Ba<sub>2</sub>O<sub>17</sub>P<sub>6</sub> in P2<sub>1</sub>, No. 4 by ML-r²SCAN -> mass density 3.34 g/cm3